Within ML-r2SCAN meta-GGA, AlLiSb2Se2Sr3 (space group P2/m, monoclinic) is found to have a static dielectric constant κ of 13.5.
Within ML-HSE06 hybrid DFT, GeLiO2 (space group Pbcn, orthorhombic) is found to have a static dielectric constant κ of 8.4.
Within ML-r2SCAN meta-GGA, CdMg2Se5Zn2 (space group Cmc21, orthorhombic) is found to have a static dielectric constant κ of 8.4.
Within ML-DFT (PBEsol), NdO6PaPb2 (space group P21/c, monoclinic) is found to have a static dielectric constant κ of 49.2.
Within ML-r2SCAN meta-GGA, LaSi3As5 (space group P21) is found to have a static dielectric constant κ of 19.0.
Cs3H16LiY4 (space group P-1, triclinic) was studied in ML-r2SCAN meta-GGA, where its static dielectric constant κ equals 9.8.
Ag2F2SSeSr2 (space group P4mm, tetragonal) was studied in ML-r2SCAN meta-GGA, where its static dielectric constant κ equals 15.8.
Within ML-r2SCAN meta-GGA, Ba2Sb4Si (space group I-42d, tetragonal) is found to have a static dielectric constant κ of 22.1.
Within ML-r²SCAN+U, with HSE06's ε∞, CoNb2O8Ti (space group C2, monoclinic) is found to have a static dielectric constant κ of 62.2.
Within ML-r2SCAN meta-GGA, Ag2HfSe3 (space group P21, monoclinic) is found to have a static dielectric constant κ of 18.1.
AlGaLa2O6 (space group R-3, rhombohedral) was studied in ML-r2SCAN meta-GGA, where its static dielectric constant κ equals 28.2.
yttrium metaborate (space group P21/c, monoclinic) was studied in ML-r2SCAN meta-GGA, where its static dielectric constant κ equals 10.2.